crystal & space group & case & method & E_vac − E_VBM [eV] \\
\hline
Mg3Si6As8 & P4332 & (100) surface, from the bulk band edges & ML-r2SCAN meta-GGA & 5.5 \\
CaScO(BO3) & Pnma & (110) surface, from the bulk band edges & ML-r2SCAN meta-GGA & 5.7 \\